A fitted model's guesses for materials that may not exist

According to ML-r²SCAN with hybrid band edges, the 1L WSe₂–a-Ba₀.₆Hf₀.₄O₁.₄ interface (remark: a learned potential made the glass; this method failed a lab check) has an electron barrier from WSe₂ into Ba₀.₆Hf₀.₄O₁.₄ of 2.87 eV. At the ML-r²SCAN with hybrid band edges level, the 1L WSe₂–a-B₀.₈Ge₀.₂O₁.₆ interface (remark: a learned potential made the glass; this method failed a lab check) shows an electron barrier from WSe₂ into B₀.₈Ge₀.₂O₁.₆ of 1.97 eV. At the ML-r²SCAN with hybrid band edges level, the Si–a-Hf₀.₇Sn₀.₃O₁.₇₁N₀.₁₉ interface (remark: a learned potential made the glass; this method failed a lab check) shows an electron barrier from Si into Hf₀.₇Sn₀.₃O₁.₇₁N₀.₁₉ of 0.57 eV. According to ML-r²SCAN with hybrid band edges, amorphous Sn0.6Ge0.4O2 on AlGaAs2 (remark: a learned potential made the glass; this method failed a lab check) has an electron barrier from AlGaAs₂ into Sn₀.₆Ge₀.₄O₂ of -1.37 eV. At the ML-r²SCAN with hybrid band edges level, the GaN–a-Ga₂Sn₂O₇ interface (remark: a learned potential made the glass; this method failed a lab check) shows an electron barrier from GaN into Ga₂Sn₂O₇ of -0.77 eV. At the ML-r²SCAN with hybrid band edges level, the Si–a-Hf₀.₇Ga₀.₃O₁.₃₅N₀.₃₄ interface (remark: a learned potential made the glass; this method failed a lab check) shows an electron barrier from Si into Hf₀.₇Ga₀.₃O₁.₃₅N₀.₃₄ of 1.01 eV. According to ML-r²SCAN with hybrid band edges, the 4H-SiC–a-Mg₀.₇Al₀.₃Se₁.₁₅ interface (remark: a learned potential made the glass; this method failed a lab check) has an electron barrier from 4H-SiC into Mg₀.₇Al₀.₃Se₁.₁₅ of 0.33 eV. According to ML-r²SCAN with hybrid band edges, amorphous Ga0.6Ca0.4O1.11N0.12 on 4H-SiC (remark: a learned potential made the glass; this method failed a lab check) has an electron barrier from 4H-SiC into Ga₀.₆Ca₀.₄O₁.₁₁N₀.₁₂ of -0.74 eV. According to ML-r²SCAN with hybrid band edges, the Ge–a-Si₀.₈Hf₀.₂O₁.₂₂N₀.₅₂ interface (remark: a learned potential made the glass; this method failed a lab check) has an electron barrier from Ge into Si₀.₈Hf₀.₂O₁.₂₂N₀.₅₂ of 3.32 eV. At the ML-r²SCAN with hybrid band edges level, the 1L WS₂–a-Ba₀.₈Be₀.₂O interface (remark: a learned potential made the glass; this method failed a lab check) shows an electron barrier from WS₂ into Ba₀.₈Be₀.₂O₁ of 2.77 eV. At the ML-r²SCAN with hybrid band edges level, the 1L MoSe₂–a-Si₀.₆Ge₀.₄O₀.₉₇N₀.₄₂ interface (remark: a learned potential made the glass; this method failed a lab check) shows an electron barrier from MoSe₂ into Si₀.₆Ge₀.₄O₀.₉₇N₀.₄₂ of 1.44 eV. At the ML-r²SCAN with hybrid band edges level, amorphous Y0.7Ta0.3O1.54N0.17 on GaN (remark: a learned potential made the glass; this method failed a lab check) shows an electron barrier from GaN into Y₀.₇Ta₀.₃O₁.₅₄N₀.₁₇ of 1.43 eV.